Values estimated by a neural network for real and hypothetical materials (not calculations).

* C22H36S4O12 [P-1]: ML-r²SCAN+rVV10 predicted direct band gap 3.75 eV
* Mn2VS3 [P6_3/mcm]: ML-r²SCAN+rVV10 predicted direct band gap 1.05 eV